Surrogate-model predictions

Compound & Theory & Remark & Work of separation [J/m2] \\
\hline
R-3m PtCoO2(0001) on Fm-3m Pt(110) & ML-predicted r2SCAN+rVV10 & - & 4.88 \\
tetragonal AgGaS$_2$(110) on top of rhombohedral KErS$_2$(10$\bar{1}$1) & ML-predicted r2SCAN+rVV10 & - & 0.5 \\
monoclinic LuNbO$_4$(010) on top of hexagonal InN(10$\bar{1}$0) & ML-predicted r2SCAN+rVV10 & - & 0.79 \\
tetragonal Mo$_5$Si$_3$(100) on top of L12 Ni$_3$Si(100) & ML-predicted r2SCAN+rVV10 & - & 5.23 \\
tetragonal CuAlSe$_2$(101) on top of cubic KZnF$_3$(110) & ML-predicted r2SCAN+rVV10 & - & 1.13 \\
Be(0001)/antifluorite-structured Li$_2$O(110) stack & ML-predicted r2SCAN+rVV10 & this method failed a lab check: a work of adhesion's change between two substrates & 1.62 \\
fluorite-type NiSi$_2$(111) on top of hexagonal HfB$_2$(0001) & ML-predicted r2SCAN+rVV10 & - & 4.22 \\
rhombohedral MgPdF$_6$(01$\bar{1}$2) on top of monoclinic HfSe$_3$(001) & ML-predicted r2SCAN+rVV10 & - & 0.31 \\
Pm-3m ErMg(111) on P21/c La2Si2O7(001) & ML-predicted r2SCAN+rVV10 & this method failed a lab check: work of separation & 2.07 \\
P-3m1 SrZn2As2(10-11) on Fm-3m PbS(100) & ML-predicted r2SCAN+rVV10 & - & 0.8 \\
Pt(001) on YAlO3(001) (orthorhombic perovskite structure) & ML-predicted r2SCAN+rVV10 & this method failed a lab check: a work of adhesion's change between two substrates & 1.64 \\
α-Ga(100) on top of tetragonal CuAl$_2$(101) & ML-predicted r2SCAN+rVV10 & - & 1.76 \\